| Formula | Space group | Theory | vib. free energy (298 K) [meV atom⁻¹] |
|---|---|---|---|
| tetragonal Zr₅As₅Ir₃PdRu | I-42d | ML-r2SCAN | -19 |
| rhombohedral Sr₁₃Ca₃Si₂Ru₆O₃₅ | R3m | ML-r2SCAN | 29 |
| CaGe2O5 | P-1 | ML-r2SCAN | 53 |
| monoclinic GeAs₂Se₄ | P2/m | ML-r2SCAN+rVV10 | -48 |
| orthorhombic Cs₃LiIrO₄ | Pmmn | ML-r2SCAN | -11 |
| DyCoO3 | Pnma | ML-r2SCAN+U | 47 |
| Mg4NiO5 | R-3m | ML-r2SCAN+U | 55 |
| monoclinic BaBe(SbO₄)F | Cc | ML-r2SCAN | 42 |
| monoclinic Na₂NiB₆O₁₁ | C2/c | ML-r2SCAN | 96 |
| hexagonal TmAlO₃ | P-62m | ML-r2SCAN | 53 |
| monoclinic MgGeTeBi₂ | C2/m | ML-r2SCAN+rVV10 | -60 |
| trigonal Sr₂MgS₃ | P-3m1 | ML-r2SCAN+rVV10 | -15 |
| InSiO | Pm | ML-r2SCAN+rVV10 | 12 |
| ZrV2Zn6In16Co2O37 | Cmm2 | ML-r2SCAN+U | 31 |
| monoclinic TbV₃ZnAgW₂O₁₆ | Cm | ML-r2SCAN | 36 |
| hexagonal GaAlSnO | P6₃mc | ML-r2SCAN | -2 |
| AgGeSiP3 | Cm | ML-r2SCAN | 6 |
| Rb4Al3Sn3O16 | P63mc | ML-r2SCAN+U | 31 |
| orthorhombic Be₃Te₂O | Pbcm | ML-r2SCAN | 34 |
| tetragonal PbCdGeS₄ | I-4 | ML-r2SCAN+rVV10 | -28 |
| Sr2MoO4 | Cmce | ML-r2SCAN+U | 18 |
| monoclinic TeF₂ | C2/c | ML-r2SCAN+rVV10 | -14 |
| cubic Ba₂Sc₄IrAuS₁₂ | Fd-3m | ML-r2SCAN | -12 |
| cubic K₂InPuO₆ | Fm-3m | ML-r2SCAN | 16 |
| monoclinic Ag₂Al₂PbS₆ | C2/m | ML-r2SCAN | -15 |
| cubic rubidium sulphide | Fm-3m | ML-r2SCAN+rVV10 | -65 |
| cubic cadmium indium telluride | Fd-3m | ML-r2SCAN | -67 |
| orthorhombic Ca₄Cu₅O₁₀ | Cmme | ML-r2SCAN | 30 |
| orthorhombic LiNb₂Co₁₃Ni₂Pd | Pnma | ML-r2SCAN | -4 |
| K18Gd7VF41 | Cm | ML-r2SCAN+U | -12 |
| LaSn7Bi8 | Amm2 | ML-r2SCAN | -88 |
| PbSO3 | P21/m | ML-r2SCAN | 23 |